Neural-network predictions for possibly hypothetical materials:

At the ML-r2SCAN with HSE06's shift level, a-(ZnO)0.37(WO3)0.36(MgO)0.14(SiO2)0.13 (remark: a learned potential made the glass; this method failed a lab check) shows an estimated Tauc gap energy ET of 4.34 eV.

At the ML-r²SCAN level, the (10-11) surface of Ba2In2Al15 (R-3m) shows a surface formation energy of 0.70 J m⁻².

According to ML-r²SCAN, Zr and V on each other's sites in ZrV3N4 (P21/c) (charge: 0) has a close anti-site pair energy of 0.16 eV.

According to ML-r²SCAN, a Li2Sn(OH)6(0001) slab (No. 148) has a VBM depth below vacuum of 5.82 eV.

At the ML model of a dielectric-dependent hybrid with spin–orbit coupling level, the interface of Pb0.5Ca0.5HfO3 with PbZrO3 grown on SrHfO3(001) (remark: this method failed a lab check) shows a band offset CBM(PbZrO3) − CBM(Ca0.5Pb0.5HfO3) of -1.17 eV.

According to ML-r2SCAN+rVV10, Pna21 CdP2(100) on Pmc21 AlInN2(110) [wurtzite (10-10)] (remark: this method failed a lab check) has a work of separation per unit area of 1.35 J m⁻².

According to ML-r2SCAN with HSE06's shift, a-(Al2O3)0.349(MgO)0.329(SiO2)0.301(B2O3)0.021 (remark: a learned potential made the glass; this method failed a lab check) has an estimated Tauc gap energy ET of 5.63 eV.

According to ML-r²SCAN, Mg3Rh3ZnGa2 (No. 189) has an ωp of 4.43 eV.

At the ML-r²SCAN level, Mg9SiAgGePd2 (No. 187) shows a room-temperature resistivity of 20.1 μΩ·cm.

At the ML-r²SCAN level, a-Ge38Se29S33 (remark: a learned potential made the glass) shows a static k value of 9.7.

At the ML-r2SCAN+rVV10 level, Ir(111) on NaTaO3(010) (orthorhombic perovskite structure) (remark: this method failed a lab check) shows an interface separation energy of 0.68 J m⁻².

According to ML-r2SCAN+rVV10, a-(Y2O3)0.508(HfO2)0.413(La2O3)0.079 (remark: a learned potential made the glass) has a mass density (ρ) of 6.38 g cm⁻³.

At the ML-r2SCAN+U level, Cr7TiO12 (No. 1) shows an electron band mass of 6.3 mₑ.

At the ML-r²SCAN level, NaHf2N3 (P-42m) shows an estimated bandgap of 1.67 eV.

According to ML-r²SCAN, Al2O3 with a Re3Mg metal gate (remark: a learned potential made the glass) has an unrelaxed interfacial separation energy per unit area of 2.01 J m⁻².

According to ML-r2SCAN+U, an Y2FeCu2BPbO9(001) slab (No. 2) has a surface formation energy of 0.75 J m⁻².